Surrogate-model predictions

orthorhombic As2O5(100)/tetragonal Cu2ZnSiTe4(001) junction / ML-estimated r2SCAN+rVV10 / work of interfacial separation 1.42 J/m^2
orthorhombic ZrSi(010)/cubic TlBr(100) junction / ML-estimated r2SCAN+rVV10 (remark: this method failed a lab check: work of separation) / work of interfacial separation 0.43 J/m^2
Cmcm CaTi2O4(010) on Cmc21 WP2(010) / ML-estimated r2SCAN+rVV10 / work of interfacial separation 1.95 J/m^2
cubic Ir2P(111)/cubic GaAs(111)A junction / ML-estimated r2SCAN+rVV10 (remark: this method failed a lab check: work of separation) / work of interfacial separation 2.34 J/m^2
Pm-3m TiIr3(100) on Cmmm CdUO4(010) / ML-estimated r2SCAN+rVV10 (remark: this method failed a lab check: work of separation) / work of interfacial separation 2.33 J/m^2
tetragonal PbTiO3(100)/cubic TiCoSb(110) junction / ML-estimated r2SCAN+rVV10 / work of interfacial separation 1.75 J/m^2
cubic OsSi(100)/rhombohedral YOF(0001) junction / ML-estimated r2SCAN+rVV10 / work of interfacial separation 0.7 J/m^2
hexagonal Re(0001)/monoclinic TaSb2(001) junction / ML-estimated r2SCAN+rVV10 / work of interfacial separation 3.79 J/m^2
cubic Au(110)/tetragonal ZnSnSb2(110) junction / ML-estimated r2SCAN+rVV10 (remark: this method failed a lab check: work of separation) / work of interfacial separation 1.54 J/m^2
cubic YbHg(110)/orthorhombic TiB(210) junction / ML-estimated r2SCAN+rVV10 / work of interfacial separation 2.17 J/m^2
cubic VTc(110)/cubic ScPd3(100) junction / ML-estimated r2SCAN+rVV10 / work of interfacial separation 3.99 J/m^2
P4/mmm CuAu(001) on R3m InSe(0001) / ML-estimated r2SCAN+rVV10 (remark: this method failed a lab check: work of separation) / work of interfacial separation 0.99 J/m^2
cubic GaN(110)/tetragonal HgCdTe2(112) [zincblende (110)] junction / ML-estimated r2SCAN+rVV10 / work of interfacial separation 0.86 J/m^2
Fm-3m Ag(110) on Pnma SrRuO3(100) / ML-estimated r2SCAN+rVV10 / work of interfacial separation 1.39 J/m^2
W(111) (Im-3m)/orthorhombic Pd3Te2(010) junction / ML-estimated r2SCAN+rVV10 / work of interfacial separation 3.64 J/m^2
hexagonal ZrB2(10-11)/hexagonal Pr(0001) junction / ML-estimated r2SCAN+rVV10 / work of interfacial separation 2.75 J/m^2
Fd-3m PrPt2(100) on Pm-3n Nb3Sn(111) / ML-estimated r2SCAN+rVV10 / work of interfacial separation 3.48 J/m^2
Pd(001) on TaC(110) (rock salt structure) / ML-estimated r2SCAN+rVV10 (remark: this method has passed no lab check, and failed one on pairs that react) / work of separation (WoS) 4.37 J/m^2
hexagonal Ti2AlN(0001)/hexagonal CdSe(0001)B junction / ML-estimated r2SCAN+rVV10 (remark: this method failed a lab check: work of separation) / work of interfacial separation 3.25 J/m^2
hexagonal PtSn(10-11)/cubic PtIn2(111) junction / ML-estimated r2SCAN+rVV10 / work of interfacial separation 2.08 J/m^2
Im-3m Nb(111) on P63/mcm Sc5Si3(0001) / ML-estimated r2SCAN+rVV10 / work of interfacial separation 3.85 J/m^2
Pnma SrCO3(101) on Fm-3m BaSe(100) / ML-estimated r2SCAN+rVV10 / work of interfacial separation 0.4 J/m^2
hexagonal Ti5Si3(0001)/cubic YPt2(100) junction / ML-estimated r2SCAN+rVV10 / work of interfacial separation 3.65 J/m^2
P-421c Pd4Se(110) on Pnma Co2Si(101) / ML-estimated r2SCAN+rVV10 / work of interfacial separation 4.07 J/m^2